These calculated values have been blurred a little, so none is exact

We ran approximate HSE on the (F_O–Cl_O) defect complex in baddeleyite (ZrO₂) and found that its transition level above valence band (+2/+1) is 5.12 eV.

We ran approximate HSE on the (Na_Cu–Cl_O) defect complex in cuprite Cu₂O (remark: Cl_O–Na_Cu(-1) has rearranged away from the named sites) and found that its transition level above valence band (+1/-1) is 1.6 eV.